Predictions of a model fitted to DFT for materials that may not exist (not simulated directly):

ML-r2SCAN meta-GGA predicts that RbLiInF5 [C2/c] has a hole mass of 12.6 m_e.
ML-r2SCAN+U, averaged at 300 K gives Pb2CoFeO6 [R3] a mean hole mass of 1.85 mₑ.
ML-r2SCAN+U predicts that RaCoTeBr2O4 [C2] has a hole mass of 4.3 m_e.
ML-r2SCAN+rVV10 predicts that MgCdSe2 (magnesium cadmium selenide) [I-42d] has a hole mass of 1.05 m_e.
ML-r2SCAN+rVV10 gives Cs2AcPuS4 (cesium actinium plutonium sulfide) [P2/m] a hole mass of 2.06 m_e.
ML-r2SCAN+U+rVV10 gives CsTlCo2Cl8 (cesium thallium cobalt chloride) [P-1] a hole mass of 7.0 m_e.
ML-r2SCAN+U predicts that Ti9Ga5Fe3Co10O45 [R3c] has a hole mass of 6.9 m_e.
ML-r2SCAN meta-GGA predicts that TlPdYF6 [P312] has a hole mass of 8.2 m_e.
ML-r2SCAN+rVV10 gives Ga(NH3)F3 [Aem2] a hole mass of 5.9 m_e.
ML-r2SCAN+rVV10 gives CsRbAgI3 (cesium rubidium silver iodide) [P21/m] a hole mass of 2.80 m_e.
ML-r2SCAN meta-GGA predicts that SrSnTe2 (strontium tin telluride) [R-3m] has a hole mass of 0.43 m_e.
ML-r2SCAN+U gives Ca7NiPd3O26 (calcium nickel palladium oxide) [R-3m] a hole mass of 5.3 m_e.